Machine-learning estimates, not calculations

Within ML-predicted HSE06, W on Ga's site next to interstitial H in wurtzite GaN [P63mc] (remark: shallow levels aren't counted) is found to have a (4+/3+) level relative to the valence band maximum of 0.8 eV.
The C-B pair (C(O)–B(Hf)) in ferroelectric orthorhombic hafnium dioxide was studied in ML-predicted HSE06 (remark: shallow levels aren't counted), where its (5+/3+) level relative to the valence band maximum equals 2.37 eV.
The Cl-Fe pair (Cl(i)–Fe(Si)) in sinoite (disilicon dinitride oxide) was studied in ML-predicted HSE06 (remark: shallow levels aren't counted), where its (-/2-) level relative to the valence band maximum equals 3.77 eV.
The As-Al pair (As(Ga)–Al(Ga)) in β-gallia was studied in estimated HSE06 (remark: shallow levels aren't counted), where its (2+/0) level relative to the valence band maximum equals 2.9 eV.
Interstitial Fe next to interstitial Mn in 2H-WS2 [P63/mmc] was studied in ML-HSE06 (remark: shallow levels aren't counted), where its (3+/2+) level relative to the valence band maximum equals 0.24 eV.
The F-Fe pair (F(i)–Fe(In)) in c-indium sesquioxide was studied in surrogate HSE06 (remark: shallow levels aren't counted), where its (0/-) level relative to the valence band maximum equals 1.26 eV.
A pair made of a C self-interstitial and a substitutional vanadium atom in diamond (carbon) was studied in estimated HSE06 (remark: shallow levels aren't counted), where its (-/2-) level relative to the valence band maximum equals 4.99 eV.
Within ML-predicted HSE06, the vacancy-C pair (V(O)–C(O)) in hexagonal lanthanum(III) oxide (remark: shallow levels aren't counted) is found to have a (4+/2+) level relative to the valence band maximum of 2.74 eV.
Within ML-estimated HSE06, the Si-C pair (Si(Al)–C(O)) in theta-aluminium oxide (remark: shallow levels aren't counted) is found to have a (5+/4+) level relative to the valence band maximum of 1 eV.
Within estimated HSE06, the P-F pair (P(Hf)–F(O)) in zircon-type hafnium(IV) silicate (remark: shallow levels aren't counted) is found to have a (2+/0) level relative to the valence band maximum of 4.06 eV.
The Na-C pair (Na(Zr)–C(Zr)) in monoclinic hafnium zirconate (HfZrO4) [Pc] (chemically ordered alloy) was studied in surrogate HSE06 (remark: shallow levels aren't counted), where its (5-/7-) level relative to the valence band maximum equals 5.4 eV.
Within ML-predicted HSE06, Al on Ga's site next to interstitial H in zinc-blende GaSb [F-43m] (remark: shallow levels aren't counted) is found to have a (+/-) level relative to the valence band maximum of 0.44 eV.
Within estimated HSE06, N on O's site next to interstitial Co in wurtzite ZnO [P63mc] (remark: shallow levels aren't counted) is found to have a (+/0) level relative to the valence band maximum of 1.83 eV.
Within ML-estimated HSE06, the F-F pair (F(i)–F(i)) in zinc-blende aluminium arsenide [F-43m] (remark: shallow levels aren't counted) is found to have a (0/2-) level relative to the valence band maximum of 1.23 eV.
Within surrogate HSE06, the Na-C pair (Na(Y)–C(O)) in C-type yttrium(III) oxide (remark: shallow levels aren't counted) is found to have a (3-/4-) level relative to the valence band maximum of 4.91 eV.
The F-C pair (F(i)–C(N)) in h-boron nitride [P63/mmc] was studied in surrogate HSE06 (remark: shallow levels aren't counted), where its (0/-) level relative to the valence band maximum equals 3.09 eV.
The Sc-Nb pair (Sc(Mg)–Nb(Mg)) in rock-salt magnesium monoxide was studied in surrogate HSE06 (remark: shallow levels aren't counted), where its (+/0) level relative to the valence band maximum equals 5.94 eV.
Within ML-HSE06, the Te-P pair (Te(Ge)–P(Ge)) in diamond-cubic germanium (remark: shallow levels aren't counted) is found to have a (2+/+) level relative to the valence band maximum of 0.15 eV.
The Ti-Na pair (Ti(Ge)–Na(Ge)) in rutile germanium oxide was studied in surrogate HSE06 (remark: shallow levels aren't counted), where its (0/-) level relative to the valence band maximum equals 0.79 eV.
Within surrogate HSE06, the Fe-Sn pair (Fe(i)–Sn(B)) in c-boron monoarsenide (remark: shallow levels aren't counted) is found to have a (+/0) level relative to the valence band maximum of 1.83 eV.
A pair made of interstitial vanadium and a substitutional O atom in diamond cubic elemental silicon was studied in ML-estimated HSE06 (remark: shallow levels aren't counted), where its (+/0) level relative to the valence band maximum equals 0.81 eV.
As on C's site next to N on Si's site in 3C-SiC [F-43m] was studied in ML-HSE06 (remark: shallow levels aren't counted), where its (2+/+) level relative to the valence band maximum equals 1.18 eV.
Within ML-predicted HSE06, the C-Nb pair (C(i)–Nb(Sn)) in cassiterite (tin(IV) oxide) (remark: shallow levels aren't counted) is found to have a (3+/+) level relative to the valence band maximum of 2.07 eV.
Within surrogate HSE06, Al on Si's site next to Zr on Si's site in β-Si3N4 [P63/m] (remark: shallow levels aren't counted) is found to have a (0/-) level relative to the valence band maximum of 0.69 eV.